A fitted model's guesses for materials that may not exist (not simulated directly)

1. InP/Cd0.8125Mg0.1875S0.8125Te0.1875, coherently strained to (001)-oriented Zn0.625Cd0.375Se: ML-HSE06+SOC (remark: this method failed a lab check) hole barrier from the first layer into the second 0.45 eV
2. InAlAs (43.75% In)/Al0.875Ga0.125As0.4375Sb0.5625, coherently strained to (001)-oriented InP: ML-HSE06+SOC (remark: this method failed a lab check) hole barrier from the first layer into the second -0.40 eV
3. AlSb/ZnSeTe (93.75% Te), coherently strained to (001)-oriented InP: ML-HSE06+SOC (remark: this method failed a lab check) hole barrier from the first layer into the second 0.50 eV
4. MgSTe (68.75% Te)/In0.1875Al0.8125As0.75Sb0.25, coherently strained to (001)-oriented InP: ML-HSE06+SOC (remark: this method failed a lab check) hole barrier from the first layer into the second -0.66 eV
5. InAs/In0.3125Al0.6875As0.75Sb0.25, coherently strained to (001)-oriented InP: ML-HSE06+SOC (remark: this method failed a lab check) hole barrier from the first layer into the second 0.16 eV
6. GaAs0.0625Sb0.9375/Al0.4375Ga0.5625Sb on GaSb(110): ML-HSE06+SOC (remark: this method failed a lab check) hole barrier from the first layer into the second 0.16 eV
7. ZnSe/Hg0.1875Zn0.8125S0.5Se0.5, coherently strained to (001)-oriented Si0.15625Ge0.84375: ML-HSE06+SOC (remark: this method failed a lab check) hole barrier from the first layer into the second 0.10 eV
8. In0.25Al0.0625Ga0.6875Sb/GaAsSb (81.25% Sb), coherently strained to (001)-oriented GaAs: ML-HSE06+SOC (remark: this method failed a lab check) hole barrier from the first layer into the second 0.25 eV
9. Al0.1875Ga0.8125As0.0625Sb0.9375/CdS0.625Te0.375 on InP(110): ML-HSE06+SOC (remark: this method failed a lab check) hole barrier from the first layer into the second 1.21 eV
10. GaAsSb (93.75% Sb)/In0.1875Al0.8125As0.6875Sb0.3125, coherently strained to (001)-oriented InAs: ML-HSE06+SOC (remark: this method failed a lab check) hole barrier from the first layer into the second 0.58 eV
11. In0.75Al0.25As0.3125P0.125Sb0.5625/ZnS0.25Se0.5625Te0.1875, coherently strained to (110)-oriented Al0.5Ga0.5P: ML-HSE06+SOC (remark: this method failed a lab check) hole barrier from the first layer into the second 1.60 eV
12. In0.75Al0.25As/In0.375Al0.25Ga0.375As on In0.875Al0.125As(001): ML-HSE06+SOC (remark: this method failed a lab check) hole barrier from the first layer into the second -0.14 eV
13. SiGe (87.5% Ge)/ZnCdS (68.75% Zn), coherently strained to (110)-oriented AlP0.8125Sb0.1875: ML-HSE06+SOC (remark: this method failed a lab check) hole barrier from the first layer into the second 2.08 eV
14. In0.6875Al0.0625Ga0.25P/In0.1875Ga0.8125As0.375Sb0.625 on InAs0.3125P0.6875(110): ML-HSE06+SOC (remark: this method failed a lab check) hole barrier from the first layer into the second -0.86 eV
15. MgS/In0.5Al0.5Sb on In0.125Al0.875Sb(001): ML-HSE06+SOC (remark: this method failed a lab check) hole barrier from the first layer into the second -2.29 eV
16. In0.4375Al0.5625As0.25P0.75/In0.125Al0.8125Ga0.0625As0.625P0.25Sb0.125, coherently strained to (110)-oriented Ge: ML-HSE06+SOC (remark: this method failed a lab check) hole barrier from the first layer into the second -0.38 eV
17. In0.6875Ga0.3125As/In0.1875Al0.75Ga0.0625As0.875Sb0.125 on GaAs(001): ML-HSE06+SOC (remark: this method failed a lab check) hole barrier from the first layer into the second 0.31 eV
18. GaAs0.8125Sb0.1875/In0.375Ga0.625P on Al0.375Ga0.625As(110): ML-HSE06+SOC (remark: this method failed a lab check) hole barrier from the first layer into the second 0.75 eV
19. InAlAs (56.25% In)/GaAsP (31.25% P), coherently strained to (001)-oriented In0.75Al0.25As: ML-HSE06+SOC (remark: this method failed a lab check) hole barrier from the first layer into the second -0.40 eV
20. InAsSb (18.75% Sb)/Al0.4375Ga0.5625As0.0625Sb0.9375, coherently strained to (110)-oriented GaAs: ML-HSE06+SOC (remark: this method failed a lab check) hole barrier from the first layer into the second -0.23 eV
21. InAs/In0.625Ga0.375As0.5Sb0.5, coherently strained to (001)-oriented InAs0.6875P0.3125: ML-HSE06+SOC (remark: this method failed a lab check) hole barrier from the first layer into the second -0.43 eV
22. Si0.4375Ge0.5Sn0.0625/Si, coherently strained to (001)-oriented Si: ML-HSE06+SOC (remark: this method failed a lab check) hole barrier from the first layer into the second 0.75 eV
23. ZnCdSe (31.25% Zn)/ZnSTe (56.25% Te), coherently strained to (110)-oriented MgS0.8125Te0.1875: ML-HSE06+SOC (remark: this method failed a lab check) hole barrier from the first layer into the second -0.37 eV
24. In0.9375Al0.0625As0.875Sb0.125/InGaSb (31.25% In), coherently strained to (001)-oriented InAs: ML-HSE06+SOC (remark: this method failed a lab check) hole barrier from the first layer into the second -0.61 eV